* Zr2Zn3Ga (space group Immm, #71): ML-r2SCAN ħω_p 3.61 eV
* amorphous Si26.2Zn10.7O63.1: ML-r2SCAN+rVV10 (remark: a learned potential made the glass) tensile modulus 62 GPa